Surrogate-model predictions

We ran ML-HSE06 on a nearest-neighbor pair of an oxygen atom at an interstitial site and substitutional silicon on the gallium sublattice in wurtzite GaN (space group P63mc) and found that its stabilization energy of the pair in Si_Ga(+1) + O_i(-2) → Si_Ga–O_i(-1) is 0.96 eV.
We ran ML-HSE06 on a complex of selenium substituting for oxygen and a hydrogen interstitial in monoclinic HfO2 and found that its binding energy (attraction positive) for Se_O(0) + H_i(+1) → Se_O–H_i(+1) is 0.35 eV.
We ran ML-HSE06 on the Fe_Al-C_i complex in α-Al2O3 (remark: shallow levels aren't counted) and found that its transition level above valence band (-3/-4) is 8.08 eV.
We ran ML-HSE06 on the Be_Si-H_i complex in α-quartz SiO2 (remark: shallow levels aren't counted) and found that its thermodynamic 0/-1 level above the valence band is 1.57 eV.
We ran estimated HSE06 on O(Si) diffusing via V(Si) in the -2 charge state in 3C-SiC and found that its long-range migration barrier is 5.64 eV.